Estimated by a model fitted to DFT

| Formula | Functional | Remark | Result |
|---|---|---|---|
| Pm-3m LuPd(111) on I4/mmm VNi3(001) | ML-estimated r2SCAN+rVV10 | - | work per unit area to separate the interface into two free surfaces 3.45 J m-2 |
| cubic PtIn2(111) deposited on orthorhombic Ni3B(010) | ML-estimated r2SCAN+rVV10 | - | work per unit area to separate the interface into two free surfaces 2.81 J m-2 |
| cubic ThRh3(110) deposited on tetragonal In(001) | ML-estimated r2SCAN+rVV10 | - | work per unit area to separate the interface into two free surfaces 3.5 J m-2 |
| P-6m2 NbN(10-11) on Cmcm ScGe(010) | ML-estimated r2SCAN+rVV10 | - | work per unit area to separate the interface into two free surfaces 2.61 J m-2 |
| P-3m1 SrZn2As2(10-11) on I-42d ZnCN2(110) | ML-estimated r2SCAN+rVV10 | - | work per unit area to separate the interface into two free surfaces 0.54 J m-2 |
| P-3m1 PtSe2(0001) on Pn-3m SiC2N4(110) | ML-estimated r2SCAN+rVV10 | this method failed a lab check: work of separation | work per unit area to separate the interface into two free surfaces 0.15 J m-2 |
| Fm-3m Pt(100) on Pnma SrNbO3(100) | ML-estimated r2SCAN+rVV10 | - | work per unit area to separate the interface into two free surfaces 3.82 J m-2 |
| corundum-structured Ga2O3(11−20) covered by Ni(111) | ML-estimated r2SCAN+rVV10 | this method failed a lab check: a work of adhesion's change between two substrates | reversible work per unit area to separate the interface into two free surfaces 1.59 J m-2 |